These calculated values have been blurred a little, so none is exact

With approximate r2SCAN meta-GGA, we obtain for Na migration by the interstitial mechanism in Y3Al5O12 (Ia-3d) (garnet, charge +1) a migration barrier (along [1 -1 1]) of 0.53 eV.
With approximate HSE06 hybrid DFT, we obtain for Hf on Si's site next to Mg on Si's site in beta-Si3N4 (P63/m) a binding energy (positive if they attract) (Hf_Si(0) + Mg_Si(-2) → Hf_Si–Mg_Si(-2)) of -0.08 eV.
With approximate HSE06 hybrid DFT, we obtain for Zn on Al's site next to Zr on Al's site in alpha-Al2O3 (R-3c) a transition level above valence band (+1/0) of 0.27 eV.
With approximate HSE06 hybrid DFT, we obtain for a magnesium substitutional on boron paired with a vacant boron site in c-BN (remark: Mg_B–v_B(0) can rearrange into a lower defect; Mg_B–v_B can rearrange into a lower defect) a binding energy (positive if they attract) (between neutral defects) of 1.79 eV.
Calculations on a zirconium substitutional on lanthanum paired with an oxygen interstitial in hexagonal La2O3 with approximate HSE06 hybrid DFT (remark: the host may rearrange around Zr_La–O_i(-3)) yield a transition level above valence band (-1/-3) of 4.81 eV.
With approximate HSE06 hybrid DFT, we obtain for a fluorine substitutional on oxygen paired with a strontium substitutional on hafnium in polar orthorhombic HfO2 (Pca21, orthorhombic) a transition level above valence band (-1/-3) of 5.27 eV.
Calculations on a nitrogen substitutional on oxygen paired with a sulfur substitutional on oxygen in alpha-quartz SiO2 (P3221, trigonal) with approximate HSE06 hybrid DFT (remark: the host may rearrange around N_O–S_O(+3); N_O–S_O(+3) may not be converged; S_O(+2) may not be converged; the host may rearrange around S_O(+2)) yield a binding energy (positive if they attract) (N_O(+1) + S_O(+2) → N_O–S_O(+3)) of 1.84 eV.
With approximate HSE06 hybrid DFT, we obtain for an aluminum substitutional on scandium paired with hydrogen in an interstitial position in cubic Sc2O3 (Ia-3, cubic) (remark: Al_Sc–H_i(-1) is lower with its parts further apart) a binding energy (positive if they attract) (Fermi level at the conduction band's bottom) of -0.31 eV.
With approximate HSE06 hybrid DFT, we obtain for a chlorine substitutional on carbon paired with a vacant carbon site in 4H-SiC (remark: Cl_C–v_C(-1) has rearranged away from the named sites) a binding energy (positive if they attract) (Cl_C(0) + v_C(-1) → Cl_C–v_C(-1)) of 2.95 eV.
Calculations on Sc migration by the vacancy mechanism in YOF (R-3m) (rhombohedral, on Y's site, paired with a vacancy of Y, charge -3) with approximate r2SCAN meta-GGA yield a migration barrier (within the (0 0 1) plane) of 2.9 eV.
With approximate HSE06 hybrid DFT, we obtain for Mg on Al's site next to S on N's site in wurtzite AlN (P63mc) a binding energy (positive if they attract) (Mg_Al(0) + S_N(+1) → Mg_Al–S_N(+1)) of 0.06 eV.
Calculations on Ga_i diffusion in bulk 2H-WSe2 (q=+1) with approximate r2SCAN meta-GGA (remark: r2SCAN's barrier changed by -0.13 eV from the smaller supercell to the larger, so it may not be converged in the cell's size) yield a migration barrier (within the (0 0 1) plane) of 1.22 eV.
With approximate r2SCAN meta-GGA, we obtain for Y migration by the vacancy mechanism in TiO2 (P42/mnm) (rutile, on Ti's site, paired with a vacancy of Ti, charge -5) (remark: The guest and the vacancy have formal charges of one sign, so they may repel, and be kept together only by the definition) a migration barrier (along [0 0 1]) of 1.67 eV.
With approximate HSE06 hybrid DFT, we obtain for a magnesium substitutional on zinc paired with a tin substitutional on zinc in zincite (ZnO) a binding energy (positive if they attract) (Mg_Zn(0) + Sn_Zn(+1) → Mg_Zn–Sn_Zn(+1)) of -0.03 eV.
With approximate HSE06 hybrid DFT, we obtain for fluorine in an interstitial position paired with hydrogen in an interstitial position in wurtzite GaN (remark: F_i–H_i(+2) can rearrange into a lower defect; F_i–H_i can rearrange into a lower defect; F_i can rearrange into a lower defect) a binding energy (positive if they attract) (F_i(+1) + H_i(+1) → F_i–H_i(+2)) of 0.08 eV.
With approximate HSE06 hybrid DFT, we obtain for a calcium substitutional on zirconium paired with a scandium substitutional on zirconium in m-ZrO2 (remark: the host may rearrange around Ca_Zr–Sc_Zr(-1)) a transition level above valence band (-1/-3) of 1.57 eV.